# Predictions of a model fitted to DFT for materials that may not exist

Within ML-r2SCAN+rVV10, the (107) surface plane of tetragonal BaBe11As2P6 (I-4m2, tetragonal) is found to have a surface energy of 0.77 J/m².
Within ML-HSE06+SOC, GaAs0.125Sb0.875/AlAs0.3125Sb0.6875 on InAs0.875Sb0.125(001) (remark: this method failed a lab check) is found to have a hole barrier from the first layer into the second of 0.52 eV.
Within ML-r2SCAN, tetragonal intermetallic Y2CoZn (P4/mmm, tetragonal) is found to have a shear modulus of 41.1 GPa.
Within ML-r2SCAN with HSE06 band edges, the Yb3Ge5/3C-SiC (110) interface (remark: this method failed a lab check) is found to have an electron barrier of 0.60 eV.
Within ML-r2SCAN+rVV10 with HSE06 band edges, the VS2–GeS monolayer interface (remark: this method failed a lab check) is found to have an electron barrier of 2.09 eV.
The (110) surface plane of tetragonal intermetallic Ir2Be2Zn (P4/mbm, tetragonal) was studied in ML-r2SCAN, where its work function equals 4.76 eV.
Within ML-r2SCAN, a-Ta0.67Sc0.17Si0.16O2.25 (remark: a learned potential made the glass) is found to have an estimated gap with tail states of 3.74 eV.
Within ML-r2SCAN, the (103) surface plane of triclinic YLu3(BO3)4 (P-1, triclinic) (from the bulk band edges) is found to have an ionization potential of 6.98 eV.